Estimated by a model fitted to DFT

In2O3 (Ia-3), interstitial As, q = +1, bixbyite by ML-predicted r2SCAN -> hopping barrier for long-range diffusion 1.21 eV
zinc-blende ZnSe, interstitial As in the +1 charge state by ML-estimated HSE06 -> long-range migration barrier 0.64 eV
SiC, +2 state of Mg atom at an interstitial site, 4H by estimated HSE06 -> activation energy for migration 2.48 eV
GeO2 (P42/mnm), mobile interstitial Pd with charge +4, rutile by surrogate r2SCAN -> energy barrier for diffusion (excluding formation) 1.98 eV
ZrO2, Zn on interstitial sites, q = 0, monoclinic by ML-predicted r2SCAN -> migration barrier 2.1 eV
bcc W, Fe on W moving with a neighbouring V_W by ML-predicted r2SCAN -> rate-limiting migration barrier 1.91 eV
Al2O3 (R-3c), P migration by the interstitial mechanism, corundum, charge +3 by ML-estimated r2SCAN -> rate-limiting migration barrier 2.77 eV
HfO2 (Pca21), migration of interstitial copper, polar orthorhombic, charge -1 by ML-HSE06 -> long-range migration barrier 1.17 eV
zinc-blende ZnTe, Br interstitial with charge +1 by ML-estimated r2SCAN -> long-range migration barrier 0.61 eV
AlAs (F-43m), tungsten hopping via vacancies, zinc-blende, on Al's site, paired with a vacancy of Al, charge 0 by estimated HSE06 -> energy barrier for diffusion (excluding formation) 2.24 eV
YOF (R-3m), Au_int^-1, rhombohedral by estimated HSE06 -> hopping barrier for long-range diffusion 1.37 eV
ZrSiO4, +2 state of C atom at an interstitial site, zircon-type by ML-r2SCAN -> energy barrier for diffusion (excluding formation) 1.73 eV